Surrogate-model predictions

According to surrogate DFT-HSE06, the B_Si-Sc_Si complex in alpha-quartz SiO₂ has a binding energy for B_Si (q = 0) + Sc_Si (q = 0) → (B_Si–Sc_Si) (q = 0) (isolated defects minus complex) of 1.49 eV.

According to estimated DFT-HSE06, Li on Zr's site next to Se on O's site in monoclinic ZrO2 [P21/c] (remark: shallow levels aren't counted) has a (+3/+1) thermodynamic transition level above the valence band edge of 1.23 eV.

According to ML-DFT-HSE06, P hopping between interstitial positions in bulk 2H-MoS₂ (q=-1) has a migration barrier of 0.98 eV.

According to estimated DFT-r2SCAN, Se hopping between interstitial positions in wurtzite BeO (q=+2) has a migration barrier of 1.59 eV.

At the ML-predicted DFT-HSE06 level, the Ca_Al-Nb_Al complex in α-Al₂O₃ (remark: shallow levels aren't counted) shows a (+1/0) thermodynamic transition level above the valence band edge of 4.24 eV.

According to ML-estimated DFT-r2SCAN, As migration by the interstitial mechanism in ZnS [F-43m] (zinc-blende, charge 0) has a migration barrier of 0.66 eV.

According to surrogate DFT-HSE06, As on N's site next to Be on Al's site in wurtzite AlN [P63mc] (remark: shallow levels aren't counted) has a (+2/+1) thermodynamic transition level above the valence band edge of 0.98 eV.

At the estimated DFT-HSE06 level, the Si_Hf-Si_O complex in baddeleyite-type HfO₂ (remark: shallow levels aren't counted) shows a (+6/+4) thermodynamic transition level above the valence band edge of 1.75 eV.